compound & symmetry & theory & remark & result \\
\hline
platinum copper arsenide (Pt3CuAs8) & R-3 & ML-DFT-r2SCAN & - & interband ε2 (2 eV) 24.9 \\
ZrWPd6 intermetallic & P-6m2 & ML-DFT-r2SCAN & - & longitudinal sound speed 5.10 km/s \\
Ca2La2CuTe2O12 & R-3 & ML-r2SCAN+U & - & highest longitudinal phonon frequency at gamma 744 cm-1 \\
K3FeMoPtCl12 & P-1 & ML-r2SCAN+U+rVV10 & - & vibrational free energy (1000 K) -425 meV/atom \\
thorium strontium boride (ThSr4B) & I-4m2 & ML-DFT-r2SCAN & - & volume 43.5 Å³/atom \\
K3Yb3Al11P3Pb6O36 & P1 & ML-r2SCAN shifted to the HSE06 gap & - & direct absorption at 589 nm 0.0 per μm \\
zinc cadmium sulfide (Zn4CdS5) & I-4m2 & ML-DFT-r2SCAN & - & Debye temperature 320 K \\
potassium terbium silver telluride (KTb2Ag3Te5) & I4cm & ML-r2SCAN+rVV10 & 4f levels left out & estimated least direct gap slope with log volume 2.00 eV \\
Sm2CuO4 & I4/mmm & ML-r2SCAN and HSE06 & - & highest polar longitudinal frequency 639 cm-1 \\
Ti6VSn5 intermetallic & Immm & ML-DFT-r2SCAN & - & reflectance (633 nm) 50.9 % \\
rubidium iridium oxide (Rb4IrO6) & R-3c & ML-DFT-r2SCAN & - & resistivity times mean free path along best axis 192 ×10⁻¹⁶ Ω m² \\
gadolinium samarium oxide (Gd3SmO6) & Cmc2_1 & ML-r2SCAN shifted to the HSE06 gap & - & onset of direct absorption at 1 per μm 5.50 eV \\
Mg4InAg4Pd & P21/m & ML-DFT-r2SCAN & - & interband ε2 (0.5 eV) 99 \\
indium chromium oxide (In3CrO6) & Ia-3 & ML-DFT-HSE06 & - & estimated least direct gap 2.87 eV \\
amorphous Zn–In–Ga–Sr–O (19.1 at.% Zn, 17.3 at.% In, 4.9 at.% Ga, 3.1 at.% Sr and 55.6 at.% O) & - & ML-r2SCAN+rVV10 & a learned potential made the glass & mean coordination of the cations 4.88 \\
iridium zinc antimonide (Ir9Zn7Sb8) & Fm-3m & ML-DFT-r2SCAN & - & rms Fermi velocity 4.18 ×10⁵ m/s \\